Estimated by a model fitted to DFT

We ran estimated r2SCAN meta-GGA on migration of the Ag_Pt–V_Pt pair in Pt and found that its migration barrier is 1.46 eV.

We ran ML-predicted HSE06 hybrid DFT on Fe migration by the interstitial mechanism in ZnO (space group P63mc) (wurtzite, charge +1) and found that its migration barrier is 0.47 eV.